A (211) slab of cubic CdO3Ti in Pm-3m was studied in ML-r2SCAN meta-GGA, where its VBM depth below vacuum equals 6.78 eV.

A (102) slab of orthorhombic BiLiSr4Te3 in Pnma was studied in ML-r²SCAN+rVV10, where its VBM depth below vacuum equals 3.84 eV.

Within ML-r2SCAN meta-GGA, a (001) slab of orthorhombic S2Sn in Pnma is found to have a VBM depth below vacuum of 6.70 eV.

Within ML-r2SCAN meta-GGA, the (10-12) surface of ThHf2O6 in P-31m is found to have a VBM depth below vacuum of 6.66 eV.

The (010) surface of NiMn7I12 in Cm was studied in ML-r2SCAN meta-GGA, where its VBM depth below vacuum equals 5.47 eV.

A (101) slab of orthorhombic ClNbO3Zn in Pcca was studied in ML-r²SCAN+U, where its VBM depth below vacuum equals 7.70 eV.

Within ML-r2SCAN meta-GGA, a (100) slab of monoclinic AlGeInO5 in Cc is found to have a VBM depth below vacuum of 7.22 eV.

Within ML-r²SCAN+rVV10, the (01-13) surface of Cu2MgSe2 in P-3m1 is found to have a VBM depth below vacuum of 4.60 eV.

Within ML-r2SCAN meta-GGA, a (100) slab of monoclinic Hf3O8Sr2 in C2/m is found to have a VBM depth below vacuum of 3.62 eV.

A (111) slab of orthorhombic CuLa3O2S3 in Pnma was studied in ML-r2SCAN meta-GGA, where its VBM depth below vacuum equals 4.00 eV.

Within ML-r²SCAN+rVV10, a (0001) slab of hexagonal Br6OSr4 in P6_3mc is found to have a VBM depth below vacuum of 6.92 eV.

Within ML-r2SCAN meta-GGA, a (110) slab of orthorhombic LaNbO6Ti in Pna2_1 is found to have a VBM depth below vacuum of 6.37 eV.

Within ML-r2SCAN meta-GGA, a (101) slab of orthorhombic BiCs2NaO3 in Pnma is found to have a VBM depth below vacuum of 3.32 eV.

A (20-1) slab of monoclinic Ir2O12Sr4Zr in C2/m was studied in ML-r2SCAN meta-GGA, where its VBM depth below vacuum equals 4.56 eV.

A (010) slab of triclinic C10F14NNa in P-1 was studied in ML-r2SCAN meta-GGA, where its VBM depth below vacuum equals 6.51 eV.

The (001) surface of CuSnO3 in P42/nmc was studied in ML-r²SCAN+U+rVV10, where its VBM depth below vacuum equals 7.13 eV.

A (211) slab of cubic Bi7O16PbRb9 in Pn-3m was studied in ML-r²SCAN+rVV10, where its VBM depth below vacuum equals 3.38 eV.

Within ML-r2SCAN meta-GGA, the (201) surface of BaTa2F12 in P1 is found to have a VBM depth below vacuum of 10.22 eV.

The (10-1) surface of Mg6V9Te11Se3 in P21 was studied in ML-r2SCAN meta-GGA, where its VBM depth below vacuum equals 4.52 eV.

The (105) surface of Mg3ZnO4 in I4/mmm was studied in ML-r2SCAN meta-GGA, where its VBM depth below vacuum equals 4.77 eV.

A (100) slab of monoclinic Ag2GeHgS2Se2 in C2 was studied in ML-r2SCAN meta-GGA, where its VBM depth below vacuum equals 5.28 eV.

The (10-1) surface of FeBr3 in C2/m was studied in ML-r2SCAN meta-GGA, where its VBM depth below vacuum equals 7.07 eV.

Within ML-r²SCAN+rVV10, a (001) slab of triclinic Ca5La4S12Se8Y6 in P-1 is found to have a VBM depth below vacuum of 5.69 eV.

A (10-10) slab of trigonal Ca3O14Rh3SbSi2 in P321 was studied in ML-r2SCAN meta-GGA, where its VBM depth below vacuum equals 5.50 eV.